Output of a DFT surrogate for materials that may not exist (not first-principles results):

Al6 Br8 C13 O1 [#12] by ML-r²SCAN -> compression modulus 36.1 GPa
C₂₄H₂₂I₆F₆ [#121] by ML-r2SCAN+rVV10 -> average electron effective mass 3.8 m_0
Ga1 In1 Li2 S4 [#82], interstitial hydrogen atom by ML-HSE06 (remark: further charges may be stable) -> acceptor ionization energy (-1/0) 2.68 eV
As21 P3 Sc32 Se8 [#121] by ML-r²SCAN -> estimated electronic band gap 0.00 eV
Y(0001) on Mo2C(110) (ζ-Fe2N structure) by ML-r2SCAN+rVV10 (remark: this method failed a lab check) -> W_sep 3.69 J/m^2
Co with Mo in solid solution (500 K) by ML-r²SCAN -> intergranular segregation free energy -0.28 eV
Ge₂ON₂ (110) on InN (112̄0) by ML-r2SCAN+rVV10 (remark: this method failed a lab check) -> W_sep 1.96 J/m^2
Ag1 Ca2 Pr2 Pt12 [#81], (102) facet by ML-RPBE -> RPBE adsorption energy of N 0.24 eV
Ac5 Bi10 K3 Li10 Na2 [#26] by ML-r²SCAN -> effective mass of holes 0.45 m_0
bilayer FeOCl by ML-r2SCAN+rVV10 (remark: this method failed a lab check) -> work of separation W_sep 0.222 J/m^2
a-Ni₀.₂₉Fe₀.₂Ta₀.₁₇P₀.₃₄ by ML-r²SCAN (remark: a learned potential made the glass; the modulus is about 15% above a fully relaxed glass's) -> modulus of elasticity in tension 151 GPa
PtTe (0001) on BaHfN₂ (001) by ML-r2SCAN+rVV10 (remark: this method failed a lab check) -> W_sep 0.69 J/m^2
a-Al₂O₃ with a Pd₃Sn overlayer, with 7 interfacial O atoms per nm² by ML-r²SCAN (remark: a learned potential made the glass) -> unrelaxed interfacial separation energy per unit area 2.39 J/m^2
BaSe3 [P-421m], F on Se's site by ML-HSE06 (remark: further charges may be stable) -> (0/+1) defect level above the top of the valence band 0.43 eV
As1 Ca1 Pt2 Sb1 [#156] by ML-r²SCAN -> compression modulus 95 GPa
Ga1 Ni5 [#123] by ML-r²SCAN -> enthalpy of formation -0.13 eV/atom
Rh [Fm-3m], dilute Al solute by ML-r²SCAN -> solution energy E_sol (elemental solute reference) -2.01 eV
CuAu (101)/ZrSiO₄ (100) by ML-r2SCAN+rVV10 (remark: this method failed a lab check) -> W_sep 0.75 J/m^2
Hf2 Y1 [#191] by ML-r²SCAN -> electrical resistivity at 300 K 60 uOhm cm
Ge1 O4 Ti1 [#63] by ML-HSE06 -> high-frequency relative permittivity 4.21
Ba3 Ca1 O6 Zn2 [#70], native oxygen interstitial by ML-r2SCAN with HSE06 band edges (remark: further charges may be stable) -> (0/+1) defect level above the top of the valence band 0.43 eV
Hg1 Mg1 S1 Se1 [#160], (112̄0) facet, from the bulk band edges by ML-r²SCAN -> VBM depth below vacuum 5.50 eV
In₀.₇₅Ga₀.₂₅As₀.₂₅Sb₀.₇₅/In₀.₈₇₅Ga₀.₁₂₅Sb (substrate: InSb(110)) by ML-HSE06 + spin-orbit coupling (remark: this method failed a lab check) -> valence band offset E_v(In₀.₇₅Ga₀.₂₅As₀.₂₅Sb₀.₇₅) − E_v(In₀.₈₇₅Ga₀.₁₂₅Sb) 0.00 eV
W2Al3Ge [P1] by ML-r²SCAN -> Drude plasma energy ħΩ_p 2.44 eV